Surrogate-model predictions

Sc(0001) on Ta2C(0001) (anti-CdI2 structure) by ML-predicted r2SCAN+rVV10 (remark: this method has passed no lab check, and failed one on pairs that react) → work of interfacial separation per unit area 4.12 J/m^2
C2/m Nb6C5(11-1) on Fm-3m Rh(111) by ML-predicted r2SCAN+rVV10 → interface separation energy 4.16 J/m^2
Ag(001)/TaN-ended tungsten carbide-structured TaN(10−11) stack by ML-predicted r2SCAN+rVV10 (remark: this method has passed no lab check, and failed one on pairs that react) → work of interfacial separation per unit area 2.03 J/m^2
film of hexagonal ScB₂(11-20) on cubic Mg₃NF₃(100) by ML-predicted r2SCAN+rVV10 (remark: this method failed a lab check: work of separation) → interface separation energy 1.41 J/m^2
film of fcc Ag(110) on hexagonal BaAg₅(0001) by ML-predicted r2SCAN+rVV10 → interface separation energy 1.89 J/m^2
Rh(111)/TiAl-ended Ti₃AlC(001) stack by ML-predicted r2SCAN+rVV10 (remark: this method has passed no lab check, and failed one on pairs that react) → work of interfacial separation per unit area 4.83 J/m^2
Fm-3m ThGe(100) on P3121 BaZnO2(01-12) by ML-predicted r2SCAN+rVV10 (remark: this method failed a lab check: work of separation) → interface separation energy 1.95 J/m^2
film of cubic ScPt(110) on cubic K₂PdCl₆(111) by ML-predicted r2SCAN+rVV10 (remark: this method failed a lab check: work of separation) → interface separation energy 1.82 J/m^2
Fm-3m Ag(110) on P42/mnm GeO2(101) by ML-predicted r2SCAN+rVV10 (remark: this method failed a lab check: work of separation) → interface separation energy 1 J/m^2
film of orthorhombic Ag₃Sn(001) on cubic YZn(100) by ML-predicted r2SCAN+rVV10 → interface separation energy 2.38 J/m^2
film of CsCl-type NdZn(110) on fcc Cu(100) by ML-predicted r2SCAN+rVV10 → interface separation energy 2.63 J/m^2
film of D022 NbGa₃(112) on hexagonal GaN(11-20) by ML-predicted r2SCAN+rVV10 (remark: this method failed a lab check: work of separation) → interface separation energy 2.16 J/m^2